ML estimates for known or invented materials (not simulated directly).

| compound | space group | case | method | remark | result |
|---|---|---|---|---|---|
| amorphous Hf70Al22Zr8 oxynitride with 62% N | - | - | ML-r2SCAN with HSE06's shift | a learned potential made the glass; this method failed a lab check | predicted Tauc band gap 3.1 eV |
| hexagonal Cu₃U (0001) | P6₃/mmc, no. 194 | - | ML-r²SCAN | - | work function Φ 3.6 eV |
| orthorhombic Cu₃Hf₂Ti₄ | Amm2, no. 38 | - | ML-r²SCAN | - | E_f -0.1 eV/atom |
| glassy In₃₃.₅Si₅.₄O₆₁.₁ | - | - | ML-r2SCAN+rVV10 | a learned potential made the glass | formation energy -2.0 eV/atom |
| CaLa2ZrO6 | R3 | - | ML-HSE | - | predicted band gap 6.0 eV |
| MgTeO4 | P2/c | (010) surface, from the bulk band edges | ML-r²SCAN | - | VBM depth below vacuum 7.6 eV |
| 1L-TiS₃ contacted by ZrC(100) | - | - | ML-r2SCAN+rVV10 | - | unrelaxed work of separation W_sep 0.7 J m-2 |
| SbNb3S6 | P63/mcm | - | ML-HSE | - | predicted band gap 0.0 eV |
| GaAs₀.₆₂₅P₀.₁₈₇₅Sb₀.₁₈₇₅/Si₁₋ₓGeₓ (x = 0.46875) interface (substrate: Si₀.₅Ge₀.₅(001)) | - | - | ML-HSE06+SOC | this method failed a lab check | conduction band offset ΔEc (positive if lower in GaAs₀.₆₂₅P₀.₁₈₇₅Sb₀.₁₈₇₅) -0.3 eV |
| tetragonal Pt₅Sn₅Ta₄ | I-4, no. 82 | vanadium replacing tantalum | ML-r2SCAN with HSE06 band edges | further charges may be stable | (-1/0) acceptor level above the valence band 0.8 eV |
| monoclinic AgCuIn₂S₄ | P2₁, no. 4 | Cu_S | ML-DD-RSH-CAM | further charges may be stable | (-1/0) acceptor level above the valence band 1.9 eV |
| Ga₃Cr electrode on a-Al₂O₃ | - | - | ML-r²SCAN | a learned potential made the glass | unrelaxed work of separation 0.7 J m-2 |
| K(110) in contact with rutile-type TiO₂(110) | - | - | ML-r2SCAN+rVV10 with HSE06 band edges | - | ΦBn 0.3 eV |
| tetragonal CrMgRh | P4₁2₁2, no. 92 | - | ML-HSE | - | predicted band gap 0.0 eV |
| tetragonal Ca₄Mo₂O | I4₁/amd, no. 141 | - | ML-r2SCAN+rVV10 | - | K0 55 GPa |
| W(110) on GaN(11−20) (wurtzite structure) | - | - | ML-r2SCAN+rVV10 | this method failed a lab check | W_sep 2.9 J m-2 |
| orthorhombic NiSn₂Y₃ (121) | Pnma, no. 62 | - | ML-r²SCAN | - | work function Φ 3.7 eV |
| tetragonal BaBiCs | P4/nmm, no. 129 | - | ML-r²SCAN | - | valence-band hole effective mass 1.4 m₀ |
| glassy GeSiS (atomic ratio Ge:Si:S = 32:28:40) | - | - | ML-r2SCAN+rVV10 | a learned potential made the glass | formation energy -0.2 eV/atom |
| orthorhombic AlF₁₀InK₄ | Cmcm, no. 63 | - | ML-r²SCAN | - | valence-band hole effective mass 17 m₀ |
| hexagonal CGaTi₂ | P6₃/mmc, no. 194 | V_Ga⁰, Ga-rich regime | ML-r²SCAN | - | formation enthalpy 2.8 eV |
| glassy Si–Ta–Al–O–N (25 at.% Si, 8 at.% Ta, 3.3 at.% Al, 41.4 at.% O and 22.3 at.% N) | - | - | ML-r²SCAN | a learned potential made the glass | predicted bandgap energy with band tails included 2.5 eV |
| amorphous As46Si11S43 | - | - | an ML model of a learned potential | - | mass per unit volume 3.0 g/cm^3 |
| amorphous Al58Si35Zr7 oxide | - | - | ML-r²SCAN | a learned potential made the glass | low-frequency dielectric constant 7.2 |
| glassy Nb₁₇.₂Si₁₀.₁Hf₁.₈In₁.₅O₆₉.₃ | - | - | ML-r²SCAN | a learned potential made the glass | low-frequency dielectric constant 13 |
| NaGdGeO4 | Pnma | - | ML-HSE | - | high-frequency dielectric constant 3.0 |
| orthorhombic BaSb₂SrZn | Cmc2₁, no. 36 | - | ML-r2SCAN and r2SCAN+rVV10 | - | static relative permittivity 18 |
| monoclinic NaCo(SeO₄)F·2H₂O | P2₁/m, no. 11 | - | ML-HSE | - | high-frequency dielectric constant 2.5 |
| monoclinic BCsSe₃ | P2₁/c, no. 14 | - | ML-r²SCAN | - | average linear thermal expansivity at room temperature 24 ×10⁻⁶ K⁻¹ |
| tetragonal Bi₂₂GeIn₂₄Te | P4mm, no. 99 | - | ML-r2SCAN+rVV10 | - | predicted band gap 0.0 eV |
| Y3GaO6 | Cmc21 | temperature: 300 | ML-r²SCAN | - | isotope-pure κph at room temperature, averaged over directions (BTE, r2SCAN) 6 W m-1 K-1 |
| tetragonal FLi₅O₁₆Pr₄Si₄ | I-4, no. 82 | Al_Si | ML-r2SCAN with HSE06 band edges | further charges may be stable; 4f levels left out | (-1/0) acceptor level above the valence band 1.3 eV |